Estimates, from a fitted model

For each compound: ML-estimated band gap [eV]; ML-estimated high-frequency permittivity; ML-estimated compression modulus [GPa]; ML-estimated heat of formation [eV/at.]; ML-estimated melting point [K]
BaCdIn2S5 is 2.48 5.6 42.7 -1.1 1300
La3Na3Rb6NiI20 is 2.37 3.38 12.2 -1.5 800
Mg2B11H7O22 is 6.31 2.46 44.6 -2.3 810
Cs2Sn0.95Bi0.05I5.95 (Fm-3m, No. 225) is 1.27 4.66 10.6 -1.1 740
In0.8As0.2Te0.99 is 0.75 10.2 29.3 -0.40 980
SrCaSi2O6 is 7.29 2.81 95 -3.4 1800
Mo0.3W0.7Se2 is 1.59 12.7 48.1 -0.68 1500
Al3P3H10Cl4O2F5 is 6.17 2.51 10.8 -1.5 370